Surrogate-model predictions

ML-HSE06 gives a complex of substitutional In on the Al sublattice and a Mn_i interstitial in alpha-Al2O3 in R-3c (remark: shallow levels aren't counted) a position of the 0/-1 level above the VBM of 6.86 eV. surrogate HSE06 predicts that a complex of the Bi-on-C substitution and F at an interstitial site at nearest-neighbour separation in 4H-SiC in P63mc (remark: shallow levels aren't counted) has a transition level for +2/+1 relative to the VBM of 0.42 eV. ML-estimated HSE06 gives Ti on Hf's site next to W on Hf's site in polar orthorhombic HfO2 (remark: shallow levels aren't counted) a (-4/-5) level measured from the valence band maximum of 5.6 eV.